Surrogate-model predictions

{"formula": "diamond (C)", "case": "Cr(C)–C(i) complex", "xc": "estimated HSE06", "binding energy (positive if they attract) (Cr_C(0) + C_i(-1) → Cr_C–C_i(-1)) [eV]": 4.35}
{"formula": "wurtzite AlN", "sg": "P63mc", "case": "As(N)–Ti(Al) complex", "xc": "estimated HSE06", "remark": "shallow levels aren't counted", "transition level above valence band (+1/0) [eV]": 3.54}
{"formula": "4H-SiC", "sg": "P63mc", "case": "Pd on C's site next to Sc on Si's site", "xc": "surrogate HSE06", "binding energy (positive if they attract) (Pd_C(+1) + Sc_Si(0) → Pd_C–Sc_Si(+1)) [eV]": 1.83}
{"formula": "α-Al2O3", "case": "Re(Al)–Co(i) complex", "xc": "surrogate HSE06", "remark": "shallow levels aren't counted", "transition level above valence band (+1/0) [eV]": 5.76}
{"formula": "beta-Ga2O3", "case": "S(O)–K(i) complex", "xc": "ML-predicted HSE06", "binding energy (positive if they attract) (S_O(0) + K_i(+1) → S_O–K_i(+1)) [eV]": 0.02}
{"formula": "monoclinic HfO2", "sg": "P21/c", "case": "Mo(Hf)–Y(Hf) complex", "xc": "ML-predicted HSE06", "binding energy (positive if they attract) (between neutral defects) [eV]": 3.08}
{"formula": "HfZrO4", "sg": "Pc", "case": "B(Zr)–O(i) complex, ordered alloy structure", "xc": "ML-estimated HSE06", "binding energy (positive if they attract) (B_Zr(0) + O_i(+1) → B_Zr–O_i(+1)) [eV]": 1.87}
{"formula": "rutile TiO2", "case": "Al(Ti)–C(O) complex", "xc": "estimated HSE06", "binding energy (positive if they attract) (Al_Ti(-1) + C_O(+4) → Al_Ti–C_O(+3)) [eV]": 0.88}
{"formula": "3C-GaP", "case": "Te(P)–Be(i) complex", "xc": "ML-estimated HSE06", "binding energy (positive if they attract) (Te_P(+1) + Be_i(0) → Te_P–Be_i(+1)) [eV]": 0.26}
{"formula": "monoclinic ZrO2", "sg": "P21/c", "case": "Fe(Zr)–Ge(Zr) complex", "xc": "ML-predicted HSE06", "remark": "shallow levels aren't counted", "transition level above valence band (-2/-4) [eV]": 4.06}
{"formula": "fcc Au", "case": "migration of the Mo(Au)–V(Au) pair", "xc": "ML-estimated r2SCAN", "migration barrier [eV]": 1.12}
{"formula": "HfSiO4", "sg": "I41/amd", "case": "Mg(Hf)–Ti(Hf) complex", "xc": "ML-estimated HSE06", "binding energy (positive if they attract) (Mg_Hf(-1) + Ti_Hf(0) → Mg_Hf–Ti_Hf(-1)) [eV]": 0.23}
{"formula": "rutile SnO2", "case": "interstitial Cr diffusion, doubly positive", "xc": "ML-estimated r2SCAN", "migration barrier [eV]": 0.87}
{"formula": "InGaZnO4", "sg": "P2/m", "case": "Mg(Zn)–Re(Zn) complex, ordered alloy structure", "xc": "surrogate HSE06", "binding energy (positive if they attract) (Mg_Zn(0) + Re_Zn(+2) → Mg_Zn–Re_Zn(+2)) [eV]": 0.03}
{"formula": "diamond cubic Si", "sg": "Fd-3m", "case": "N on Si's site next to interstitial Fe", "xc": "ML-predicted HSE06", "remark": "shallow levels aren't counted", "transition level above valence band (+1/0) [eV]": 0.44}
{"formula": "zircon-type ZrSiO4", "case": "Si(O)–K(i) complex", "xc": "ML-HSE06", "remark": "shallow levels aren't counted", "transition level above valence band (+3/+1) [eV]": 2.71}